Machine-learning estimates, not calculations

## magnesia, lithium–chlorine complex (Li(Mg)–Cl(O))
ML-estimated HSE06 results
E_bind (energy released on pairing) for (Cl(O)–Li(Mg))^{0} formed from Cl(O)^{+1} + Li(Mg)^{-1}: 1 eV